Estimates from a network trained on simulations for known or invented materials (not first-principles results):

Crystal	Symmetry	Method	Mean interband ε2 from 800 to 2500 nm
Y2NiCu3Ti4	P-4m2	ML-r2SCAN meta-GGA	41